| compound | symmetry | system | theory | remark | result |
|---|---|---|---|---|---|
| In₅Ta₃Hf₆Ba₆N₁₃ | P4mm, no. 99 | - | ML-DFT (PBEsol) | - | predicted band gap 0.00 eV |
| Cu₄Ca₄Te₃SF₄ | P4mm, no. 99 | V_S center | ML-r2SCAN with HSE06 band edges | further charges may be stable | transition level above valence band (0/-1) 1.95 eV |
| OsNaBa₂O₆ | I4/m, no. 87 | - | ML-r2SCAN meta-GGA | - | formation energy -2.23 eV/atom |
| Bi₂TeO₅(100) (Aem2)/Bi₂Ru₂O₇(111) (Fd-3m) | - | - | ML-r2SCAN+rVV10 | this method failed a lab check | work of separation 0.90 J/m² |
| amorphous Si55La45 oxide | - | - | ML-r2SCAN meta-GGA | a learned potential made the glass | formation energy -3.32 eV/atom |
| HfZr3I4F12 | C2/m | - | ML-r2SCAN meta-GGA | - | mean electron effective mass 4.6 m_e |
| Pd₉Sc₂Sr | P-3, no. 147 | one strontium and one scandium atom with their lattice sites swapped, charge: 0 | ML-r2SCAN meta-GGA | - | energy to exchange two nearby atoms 0.81 eV |
| amorphous Si95Al5 oxynitride with 15% N | - | - | ML-r2SCAN meta-GGA | a learned potential made the glass | formation energy -2.58 eV/atom |